Estimated by a model fitted to DFT

WSe₂ (0001) with a LaSn₃ (111) overlayer
functional: estimated r²SCAN+rVV10
remark: this method failed a lab check: work of separation
ideal work of separation (W_sep): 0.46 J/m²

Fm-3m YP(100) on P21/m ZrSe3(001)
functional: estimated r²SCAN+rVV10
remark: this method failed a lab check: work of separation
ideal work of separation (W_sep): 0.55 J/m²

HgCdTe₂ (112) [zincblende (110)] with a Ca₂SnO₄ (101) overlayer
functional: estimated r²SCAN+rVV10
ideal work of separation (W_sep): 0.61 J/m²

P-3m1 Ni2In3(01-11) on Fd-3m YNi2(111)
functional: estimated r²SCAN+rVV10
ideal work of separation (W_sep): 2.92 J/m²

La₂O₂Te (103) with an InTe (110) overlayer
functional: estimated r²SCAN+rVV10
remark: this method failed a lab check: work of separation
ideal work of separation (W_sep): 0.59 J/m²

TbHg (110) with an Au (100) overlayer
functional: estimated r²SCAN+rVV10
ideal work of separation (W_sep): 2.75 J/m²

InBi (001) with a Mo₂B (001) overlayer
functional: estimated r²SCAN+rVV10
ideal work of separation (W_sep): 2.27 J/m²

In₂O₃ (110) with a Li₂PdO₂ (011) overlayer
functional: estimated r²SCAN+rVV10
ideal work of separation (W_sep): 1.51 J/m²